formula  symmetry  method  predicted bandgap energy [eV]
CdSeO3·2H2O  P21/c  ML-r2SCAN  4.6
ZnTi₆Ni₂  I4/mmm, tetragonal  ML-r2SCAN+rVV10  0.0
ZrRhPdIn  F-43m  ML-r2SCAN  0.0
Cu2SiTe2S  Cmc21  ML-TASK  0.9